# A fitted model's guesses for known or invented materials

According to ML-r2SCAN, CuNbVIr2 [I-4m2, tetragonal] has a plasma energy of 3.86 eV.
At the ML-r2SCAN level, Sc3CrRu4 [P4/mmm, tetragonal] shows a plasma energy of 4.98 eV.
According to ML-r2SCAN, Zr3As2 [Pnma, orthorhombic] has a plasma energy of 2.07 eV.
At the ML-r2SCAN level, Ca3Np2UN6 [C2/m, monoclinic] shows a plasma energy of 1.17 eV.
At the ML-r2SCAN level, Ir2Ga [P-3m1, trigonal] shows a plasma energy of 7.34 eV.
According to ML-r2SCAN, Zr4Cu8Si7Pd [Pm, monoclinic] has a plasma energy of 2.31 eV.
At the ML-r2SCAN level, Co6CuNi2Ir9 [P-3m1] shows a plasma energy of 5.30 eV.
According to ML-r2SCAN, Te3Au3Zn [C2/m] has a plasma energy of 2.89 eV.